Estimates, from a fitted model

For each compound: ML-estimated band gap E_g [electron volts]; ML-estimated Debye temperature Θ_D [K]; ML-estimated thermal conductivity [W/(m K)]; ML-estimated static dielectric constant; ML-estimated shear modulus [GPa]
Na2PtSi1.26Sn0.74O7 | 2.6, 421, 2.41, 8.3, 45.0
SnH$_5$CI$_{2.7}$Br$_{0.3}$N$_2$ | 1.6, 146, 1.12, 7.2, 5.4
Mg$_6$MnSe$_8$ | 3.1, 297, 2.32, 11.4, 28.5
Zn$_{0.9}$Gd$_2$Cd$_{0.1}$MnO$_6$ | 2.3, 411, 2.16, 20.4, 69
Ca$_2$YGa$_{0.1}$In$_{0.9}$Te$_5$ | 1.4, 191, 0.80, 16.1, 17.2
Sn$_2$BiSe$_2$I$_3$ | 1.3, 134, 0.454, 33.3, 10.4
In$_{1.2}$Bi$_{0.8}$Se$_3$ | 1.0, 178, 0.59, 48.7, 16.5
Mn$_2$Sn$_8$Se$_3$S$_9$ | 0.9, 215, 0.85, 29.9, 20.7
KMg$_4$B$_3$O$_9$ | 5.8, 605, 3.78, 7.0, 51
NaTi$_2$InO$_6$ | 3.5, 543, 2.83, 35.9, 72
rhombohedral CeTlS$_2$ (R$\bar{3}$m) | 1.9, 200, 1.18, 20.7, 22.1
Tl₂WBr₆ | 1.6, 111, 0.70, 11.8, 8.0
Ba$_9$Hf$_3$Ge$_2$Se$_{19}$ | 1.7, 197, 0.52, 15.8, 20.8
InGaHgS$_4$ | 2.6, 220, 1.26, 11.4, 20.0
Dy$_{0.2}$Ce$_{0.8}$TeCl | 1.5, 225, 0.91, 15.4, 26.3
F-43m GaAs0.1Sb0.9 | 0.64, 275, 12.0, 15.8, 34.5
Na2Sn2Mg3S8 | 2.7, 288, 1.43, 10.4, 20.3
CaLi$_4$(TlO$_3$)$_2$ | 2.8, 385, 2.34, 14.2, 47.0
K$_2$H$_4$Nb$_2$ZnO$_{10}$ | 3.9, 339, 1.05, 10.0, 22.5
Zn$_{1.2}$Cd$_{1.8}$HgS$_4$ | 2.0, 223, 1.57, 10.4, 21.0
LiNb$_{0.2}$Ta$_{0.8}$O$_3$ | 4.2, 494, 3.35, 43.0, 78
RbTb2FeSe4 | 1.2, 205, 1.23, 13.1, 22.6
NaTe | 1.1, 170, 0.98, 11.5, 8.6
ZnSiF$_6$ | 9.2, 415, 3.97, 5.5, 33.9
Li$_2$Nd$_2$Ti$_3$O$_{10}$ | 3.5, 538, 1.91, 42.8, 75
M'-fergusonite TaEuO₄ | 4.2, 397, 4.40, 17.7, 74
Cu$_{0.5428}$Na$_{0.0472}$Ga$_{0.575}$Ge$_{0.42}$S$_2$ | 2.5, 315, 1.95, 9.3, 27.0
Rb$_2$Re$_{0.9}$Pt$_{0.1}$Cl$_6$ | 2.0, 154, 0.76, 6.2, 7.8
Fm-3m Zn0.96Cd0.04O | 3.6, 465, 6.0, 20.2, 62
R3m GaHgSeN | 1.2, 240, 2.80, 15.8, 34.7
GeN$_2$O$_7$ | 5.2, 343, 3.35, 5.2, 17.3
GaSb0.9P0.1 | 0.75, 281, 9.6, 15.7, 35.1